Surrogate-model predictions

At the ML-predicted HSE06 level, the Cu_i–S_O pair in alpha-Al2O3 (R-3c) (remark: shallow levels aren't counted) shows a transition level (+5/+4) above E_v of 0.3 eV.

According to ML-estimated HSE06, the Mn_i–P_Hf pair in m-HfO2 (remark: shallow levels aren't counted) has a double donor level (+2/+1) above E_v of 3.31 eV.

According to surrogate HSE06, the V_Zr–Al_Hf pair in HfZrO4 (Pc) (ordered arrangement of the alloy atoms) (remark: shallow levels aren't counted) has a transition level (-1/-3) above E_v of 1.87 eV.

At the ML-estimated HSE06 level, the Na_Si–Cu_Si pair in alpha-quartz SiO2 (P3221) (remark: shallow levels aren't counted) shows a double acceptor level (-1/-2) above E_v of 2.89 eV.

According to ML-estimated HSE06, interstitial Cu next to interstitial H in monoclinic ZrO2 (P21/c) (remark: shallow levels aren't counted) has a transition level (+2/0) above E_v of 3.64 eV.

According to ML-estimated HSE06, the C_i–V_N pair in wurtzite AlN (remark: shallow levels aren't counted) has a triple donor level (+3/+2) above E_v of 0.9 eV.